formula, symmetry, system, theory, remark, result
Pt, -, isolated Hg solute atom, ML-DFT-r2SCAN, -, E_sol relative to the pure solute element 0.3 eV
BaO (barium oxide), "Pm3̄m, No. 221", -, ML-DFT-r2SCAN, without LO-TO splitting, highest optical phonon frequency at Γ 125 1/cm
GdY₁₅O₂₄ (gadolinium yttrium oxide), "C2, No. 5", -, ML-DFT-r2SCAN, -, shear modulus of elasticity 66 GPa
BaTiO₃/YInO₃ heterojunction (substrate: NaNbO₃(001)), -, -, an ML model of a dielectric-dependent hybrid + SOC, this method failed a lab check, valence band offset (BaTiO₃ relative to YInO₃) 0.1 eV